- amorphous Si66P34 oxide: ML-r2SCAN+rVV10 (remark: a learned potential made the glass) volumetric mass density 2.34 g/cm^3